# Output of a DFT surrogate for materials that may not exist

| formula | functional | remark | W_sep [J/m^2] |
|---|---|---|---|
| Ta2GaC(0001) [P63/mmc] on top of Y3TaO7(110) [C2221] | ML-r²SCAN+rVV10 | this method failed a lab check | 2.2 |
| Fm-3m BaF2(110) on P61 In2Se3(10-10) | ML-r²SCAN+rVV10 | this method failed a lab check | 0.4 |
| P2O5(100) [Pnma] on top of Sr2Ta2O7(010) [Cmcm] | ML-r²SCAN+rVV10 | this method failed a lab check | 0.3 |
| Ti5Si3(10-10) [P63/mcm] on top of NiF2(100) [P42/mnm] | ML-r²SCAN+rVV10 | this method failed a lab check | 2.7 |
| KMnF3(111) [Pm-3m] on top of MnAs(10-10) [P63/mmc] | ML-r²SCAN+rVV10 | this method failed a lab check | 0.8 |
| Nd2O2Se(01-11) [P-3m1] on top of TiC(100) [Fm-3m], lattice match 2 | ML-r²SCAN+rVV10 | this method failed a lab check | 1.0 |
| Pm-3m NdZn(110) on Fm-3m PbPo(111) | ML-r²SCAN+rVV10 | this method failed a lab check | 1.5 |
| Pt(110) [Fm-3m] on top of SrTe(100) [Fm-3m] | ML-r²SCAN+rVV10 | this method failed a lab check | 1.9 |
| Fddd BaAu2P4(001) on Fm-3m BaS(100) | ML-r²SCAN+rVV10 | this method failed a lab check | 0.7 |
| HfC(100) [Fm-3m] on top of Er(10-10) [P63/mmc], lattice match 3 | ML-r²SCAN+rVV10 | this method failed a lab check | 2.5 |
| ErAs(100) [Fm-3m] on top of Zr3GeO8(101) [I-42m] | ML-r²SCAN+rVV10 | this method failed a lab check | 1.4 |
| P21/c MoO2(010) on Im-3m Ta(100) | ML-r²SCAN+rVV10 | this method failed a lab check | 3.7 |
| P42/mnm CrO2(110) on Cmc21 WP2(010), fit 3 | ML-r²SCAN+rVV10 | this method failed a lab check | 1.7 |
| Mo3Ga(110) [Pm-3n] on top of ScAlN2(010) [Pmc21] [wurtzite (10-10)], lattice match 2 | ML-r²SCAN+rVV10 | this method failed a lab check | 3.0 |
| Ti5Si4(001) [P41212] on top of MoP2(111) [Cmc21] | ML-r²SCAN+rVV10 | this method failed a lab check | 3.3 |
| I4/mcm CuAl2(110) on Pnma Sr2Sn(001) | ML-r²SCAN+rVV10 | this method failed a lab check | 1.4 |
| InP(100) [F-43m] on top of Cu3NbS4(100) [P-43m] | ML-r²SCAN+rVV10 | this method failed a lab check | 1.0 |
| ScF3(110) [Pm-3m] on top of Si(110) [Fd-3m] | ML-r²SCAN+rVV10 | this method failed a lab check | 1.1 |
| ZrB12(100) [Fm-3m] on top of BaSrTi2O6(110) [I4mm] [perovskite (100)] | ML-r²SCAN+rVV10 | this method failed a lab check | 2.7 |
| PrPt2(111) [Fd-3m] on top of Mo3Te4(10-11) [R-3] | ML-r²SCAN+rVV10 | this method failed a lab check | 2.0 |
| Rb2HgO2(001) [I4/mmm] on top of MoS2(0001) [P63/mmc] | ML-r²SCAN+rVV10 | this method failed a lab check | 0.3 |
| ZnS(10-10) [P63mc] [4H polytype] on top of TaGe2(0001) [P6222] | ML-r²SCAN+rVV10 | this method failed a lab check | 1.3 |
| Fm-3m HgF2(110) on P3221 SiO2(10-10) | ML-r²SCAN+rVV10 | this method failed a lab check | 2.6 |
| I41/amd ThSiO4(100) on R-3m NaInSe2(11-20) | ML-r²SCAN+rVV10 | this method failed a lab check | 0.8 |
| YSi(010) [Cmcm] on top of K2PdCl4(001) [P4/mmm] | ML-r²SCAN+rVV10 | this method failed a lab check | 1.4 |
| CuBSe2(110) [I-42d] on top of ZrRu(110) [Pm-3m] | ML-r²SCAN+rVV10 | this method failed a lab check | 2.4 |
| P63/mmc BaAgSb(0001) on Pn-3m SiC2N4(110) | ML-r²SCAN+rVV10 | this method failed a lab check | 0.7 |
| BiOBr(001) [P4/nmm] on top of ZnO(10-10) [P63mc] | ML-r²SCAN+rVV10 | this method failed a lab check | 0.4 |
| Ti2InN(0001) [P63/mmc] on top of Ga2O3(01-12) [R-3c], lattice match 2 | ML-r²SCAN+rVV10 | this method failed a lab check | 3.7 |
| PtIn2(111) [Fm-3m] on top of W2C(010) [Pbcn] | ML-r²SCAN+rVV10 | this method failed a lab check | 2.8 |
| NbPd3(001) [I4/mmm] on top of CuGaS2(101) [I-42d] | ML-r²SCAN+rVV10 | this method failed a lab check | 2.3 |
| ScN(100) [Fm-3m] on top of RbHgF3(110) [Pm-3m] | ML-r²SCAN+rVV10 | this method failed a lab check | 1.4 |